The tabulated ML-estimated formation enthalpy of Y5Al3 [P63/mcm] is -0.45 eV atom⁻¹.